compound & space group & theory & ω$_p$ [eV] \\
\hline
tetragonal Ru$_2$YB$_2$ & I4/mmm & ML-r2SCAN & 4.20 \\
Hf2Ni2Rh4Ga & Fm-3m & ML-r2SCAN & 2.84 \\
MgZn2 & P63/mmc & ML-r2SCAN & 5.33 \\
hexagonal Dy$_5$Se$_4$ & P$\bar{6}$m2 & ML-r2SCAN+rVV10 & 2.44 \\